Task: estimate the ML-hybrid DFT (HSE06) result for the (001) surface of In2MgP4Sn in I-42m (from the bulk band edges).
Answer: ionization energy 5.4 eV

Q: What does ML-hybrid DFT (HSE06) give for the (30-1) surface of Ag9As2O12P in P21 (from the bulk band edges)?
A: The ionization energy is 6.6 eV.

Q: What does ML-DFT (r2SCAN) give for the (10-1) surface of AuGaO4Zr in P1 (from the bulk band edges)?
A: The ionization energy is 5.2 eV.

Task: estimate the ML-DFT (r2SCAN) result for the (10-1) surface of Ca2LaO6Sb in P21/c (from the bulk band edges).
Answer: ionization energy 5.8 eV

Task: estimate the ML-hybrid DFT (HSE06) result for the (001) surface of Pb2GeSe4 in P21/m (from the bulk band edges).
Answer: ionization energy 5.3 eV

Q: What does ML-DFT (r2SCAN) give for the (10-10) surface of BO3PZn3 in P63/mmc (from the bulk band edges)?
A: The ionization energy is 5.8 eV.

Task: estimate the ML-DFT (r2SCAN) result for the (210) surface of AgBF4 in Pnma (from the bulk band edges).
Answer: ionization energy 7.9 eV

Task: estimate the ML-hybrid DFT (HSE06) result for the (11-22) surface of BaClHO in P63mc (from the bulk band edges).
Answer: ionization energy 7.0 eV

Q: What does ML-hybrid DFT (HSE06) give for the (110) surface of Bi3O4I in P4/mmm (from the bulk band edges)?
A: The ionization energy is 6.0 eV.

Task: estimate the ML-DFT (r2SCAN) result for the (11-20) surface of O21Sn2V6Zr in P6422 (from the bulk band edges).
Answer: ionization energy 9.8 eV

Q: What does ML-hybrid DFT (HSE06) give for the (010) surface of Lu(ClH2MoO3)3·H2O in P-1 (from the bulk band edges)?
A: The ionization energy is 6.0 eV.

Task: estimate the ML-hybrid DFT (HSE06) result for the (100) surface of C36H38N4O2 in C2 (from the bulk band edges).
Answer: ionization energy 5.2 eV

Q: What does ML-DFT (r2SCAN) give for the (02-21) surface of AcIn3Li2Sc2Se4Te6 in P3121 (from the bulk band edges)?
A: The ionization energy is 5.5 eV.

Task: estimate the ML-hybrid DFT (HSE06) result for the (001) surface of AgGa3P2Se2 in P-4m2 (from the bulk band edges).
Answer: ionization energy 5.1 eV

Task: estimate the ML-hybrid DFT (HSE06) result for the (001) surface of Ca5Si2O8F2 in P21/c (from the bulk band edges).
Answer: ionization energy 6.5 eV

Q: What does ML-r2SCAN+U give for the (100) surface of Au2InNiO6 in C2/c (from the bulk band edges)?
A: The ionization energy is 6.6 eV.

Q: What does ML-DFT (r2SCAN) give for the (001) surface of ClF3Fe4H4 in P4/nmm (from the bulk band edges)?
A: The ionization energy is 4.8 eV.

Task: estimate the ML-DFT (r2SCAN) result for the (20-1) surface of C6H16BrN in P21 (from the bulk band edges).
Answer: ionization energy 6.3 eV

Q: What does ML-hybrid DFT (HSE06) give for the (20-1) surface of K3Mg2NaO8Si2 in C2 (from the bulk band edges)?
A: The ionization energy is 5.6 eV.

Q: What does ML-hybrid DFT (HSE06) give for the (100) surface of AsCuO5Y in P21/c (from the bulk band edges)?
A: The ionization energy is 8.0 eV.

Q: What does ML-r2SCAN+rVV10 give for the (110) surface of Rb2YbCl4 in I4/mmm (from the bulk band edges)?
A: The ionization energy is 3.1 eV.

Task: estimate the ML-DFT (r2SCAN) result for the (001) surface of Cu5O10V2 in P-1 (from the bulk band edges).
Answer: ionization energy 6.4 eV

Q: What does ML-hybrid DFT (HSE06) give for the (100) surface of FFeO3S in P21/c (from the bulk band edges)?
A: The ionization energy is 7.9 eV.

Q: What does ML-hybrid DFT (HSE06) give for the (001) surface of BeCa2F8Zn in I41/a (from the bulk band edges)?
A: The ionization energy is 10.4 eV.

Task: estimate the ML-hybrid DFT (HSE06) result for the (021) surface of I3Sc in Cmcm (from the bulk band edges).
Answer: ionization energy 6.6 eV

Task: estimate the ML-r2SCAN+rVV10 result for the (11-20) surface of Be3Fr4Mg3Ni6Se14 in P3m1 (from the bulk band edges).
Answer: ionization energy 4.6 eV

Q: What does ML-hybrid DFT (HSE06) give for the (211) surface of ClCs3O4Te in P-43m (from the bulk band edges)?
A: The ionization energy is 6.4 eV.

Task: estimate the ML-hybrid DFT (HSE06) result for the (-112) surface of BaC2O4 in P-1 (from the bulk band edges).
Answer: ionization energy 7.4 eV

Task: estimate the ML-DFT (r2SCAN) result for the (10-11) surface of LiGaS2 in P3m1 (from the bulk band edges).
Answer: ionization energy 5.9 eV

Q: What does ML-DFT (r2SCAN) give for the (210) surface of Sr2PF in Fd-3m (from the bulk band edges)?
A: The ionization energy is 3.1 eV.

Q: What does ML-hybrid DFT (HSE06) give for the (11-20) surface of Se3Sn4Te in P63 (from the bulk band edges)?
A: The ionization energy is 4.7 eV.

Task: estimate the ML-hybrid DFT (HSE06) result for the (010) surface of Sr2Te4Zr in Pbam (from the bulk band edges).
Answer: ionization energy 4.9 eV